Estimates, from a fitted model

For each compound: ML-estimated direct gap [electron-volts]; ML-estimated atomic volume [Å³]; ML-estimated bulk modulus B [GPa]
BaKAsO4 | 6.3 16.54 52
La0.75Pr0.25N0.94 (lanthanum praseodymium nitride) | 1.2 18.30 115
NaEu2AlSe5 (sodium europium aluminum selenide) | 1.3 25.4 43.3
MgTm2S4 (Pnma) | 3.2 23.8 70
NdIn2BrO4 | 3.9 16.20 94
Cl2Te | 2.4 29.7 14.9
Ta0.5Hf0.62N0.5O1.38 | 2.3 11.42 235
Cs2AgBiBr0.95I5.05 | 2.1 42.2 19.1
GeO | 3.2 15.04 39.6
CsPrO2 (cesium praseodymium oxide) (C2/m) | 4.4 20.5 72